Neural-network predictions (not first-principles results)

Formula, Symmetry, Method, Volume per atom [Å3/atom]
KSnP, R3m, ML-HSE06+D3, 27.5
Ti10In3Sn2N9, P3m1, ML-r²SCAN, 13.0
GaMo4Se8, R3, ML-r²SCAN, 20.7
Y2Pt4InSi3, P-4m2, ML-r²SCAN, 18.0